According to ML-r2SCAN+rVV10 with HSE06 band edges, Te_As in As₂Te₃ (space group C2/m) (growth conditions most conducive to defect formation) (remark: further charges may be stable) has a formation energy (EF = Eg/2) of 0.48 eV.
At the ML-r2SCAN+rVV10 level, amorphous Si38S21Se41 (remark: a learned potential made the glass) shows a density of 2.79 g/cm³.
At the ML-r²SCAN level, Li₂BeSiSe₄ (space group I4̄) (remark: without LO-TO splitting) shows a highest-frequency Γ mode without LO–TO splitting of 496 1/cm.
According to ML-r²SCAN, an isolated Sc solute atom in Ir (space group Fm3̄m) has a solution enthalpy referenced to the pure solute element of -2.41 eV.
According to ML-HSE06, SrDy2S4 (space group I41/amd) (remark: without LO-TO splitting) has a highest-frequency Γ mode without LO–TO splitting of 332 1/cm.
At the ML-r²SCAN level, TaZr₁₃N (space group P4/mmm) shows a ΔEf of -0.20 eV per atom.
According to ML-HSE06 + spin-orbit coupling, In0.8125Ga0.1875As/In0.9375Ga0.0625P on InP(001) (remark: this method failed a lab check) has a VBO (In₀.₈₁₂₅Ga₀.₁₈₇₅As − In₀.₉₃₇₅Ga₀.₀₆₂₅P) of 0.51 eV.
At the ML-r²SCAN level, a BaLa electrode on a-ZrO₂ (remark: a learned potential made the glass) shows an unrelaxed work of adhesion of 3.13 J/m².
At the ML-HSE06 + spin-orbit coupling level, In0.8125Ga0.1875As/In0.25Al0.6875Ga0.0625As0.5625Sb0.4375 on InP(001) (remark: this method failed a lab check) shows a VBO (In₀.₈₁₂₅Ga₀.₁₈₇₅As − In₀.₂₅Al₀.₆₈₇₅Ga₀.₀₆₂₅As₀.₅₆₂₅Sb₀.₄₃₇₅) of -0.07 eV.
At the ML-r²SCAN level, HfPdRuSi₂ (space group I4̄m2) shows a plasma frequency ωp of 4.33 eV.
According to ML-r2SCAN+rVV10 with HSE06 band edges, the Bi (011̄2)/1L arsenene contact (remark: this method failed a lab check) has an n-type SBH of 0.70 eV.
According to ML-r²SCAN, Ta₇NbCr₄Re₄ (space group P3̄m1) has an electron-phonon resistivity at 300 K of 11.1 μΩ-cm.
At the ML-r2SCAN+U level, Mn₂CrTi₃(VO₄)₆ (space group R3) shows a rigidity modulus of 61 GPa.
According to ML-r²SCAN, an amorphous SiO₂/HfO₂ stack with an oxide layer whose cations are 75% lanthanum and 25% tin (remark: a learned potential made the glass; this method failed a lab check; the HfO2 is largely crystalline) has a shift in threshold voltage of -0.525 V.
At the ML-r2SCAN+rVV10 level, CsRb₃Tl₂PbCl₈ (space group C2/m) shows a mh* of 2.00 m_0.
At the ML-r2SCAN+rVV10 level, non-crystalline In-Ge-O (cation ratio In:Ge = 75:25) (remark: a learned potential made the glass) shows a formation energy of -1.78 eV per atom.
At the ML-HSE06 level, Mg₃As₄O₁₂Br₂ (space group P6̄m2) shows an estimated electronic band gap of 3.81 eV.
According to ML-HSE06 + spin-orbit coupling, the interface of Si₀.₀₃₁₂₅Ge₀.₉₆₈₇₅ with Al₀.₃₁₂₅Ga₀.₆₈₇₅As₀.₈₁₂₅Sb₀.₁₈₇₅ on GaAs(001) (remark: this method failed a lab check) has a CBO (Al₀.₃₁₂₅Ga₀.₆₈₇₅As₀.₈₁₂₅Sb₀.₁₈₇₅ − Si₀.₀₃₁₂₅Ge₀.₉₆₈₇₅) of 0.22 eV.
According to ML-r²SCAN, La₃Tl₂Cd₂Hg (space group Pnma) has a ΔEf of -0.49 eV per atom.
According to ML-r²SCAN, SrLaB₄RuPt₄C(001) surface (space group C2) has an E_vac − EF of 2.34 eV.
At the ML-r2SCAN with HSE06's shift level, non-crystalline Ca-B-Al-O (cation ratio Ca:B:Al = 49:30:21) (remark: a learned potential made the glass; this method failed a lab check) shows an estimated Tauc gap energy ET of 5.90 eV.
According to ML-r²SCAN, Ti₄Ni₃Au (space group R3̄m) has a bulk modulus B0 of 160 GPa.
At the ML-r2SCAN with HSE06's shift level, non-crystalline tantalum-germanium-phosphorus-selenium (11 at.% Ta, 14 at.% Ge, 24 at.% P and 51 at.% Se) (remark: a learned potential made the glass; this method failed a lab check) shows an estimated Tauc gap energy ET of 1.42 eV.
According to ML-HSE06, W_Ta in Ca₂Ta₂O₇ (space group C2/m) (remark: further charges may be stable) has an ε(0/1+) − Ev of 4.15 eV.